Neural-network predictions for known or invented materials:

Formula, Space group, System, Method, Result
W3Al2Si4, C2, (001) surface, ML-DFT-r2SCAN, r²SCAN adsorption energy of O -1.44 eV
PdCrP2Se7, C2, -, ML-r2SCAN+rVV10, effective mass of holes 1.87 mₑ
monoclinic Sc₂CrInC, "P2/m, #10", -, ML-DFT-r2SCAN, compression modulus 101 GPa
cubic ordered Cs₀.₇₅Rb₅.₂₅RaI₈, "Fm3̄m, #225", -, ML-r2SCAN+rVV10, predicted VBM–CBM gap 4.16 eV